Surrogate-model predictions

- magnesia, complex of Mg-site Mn and Mg-site Na (Mn_Mg–Na_Mg): surrogate HSE06 binding energy E_b for (Mn_Mg–Na_Mg)⁰ formed from Mn_Mg⁺¹ + Na_Mg⁻¹ (positive means attraction) 0.57 eV
- hafnium dioxide (space group Pca2₁), complex of Hf-site Sc and N in an interstitial position (Sc_Hf–Nᵢ): ML-predicted HSE06 binding energy E_b for Fermi level at the conduction band minimum (positive means attraction) -0.06 eV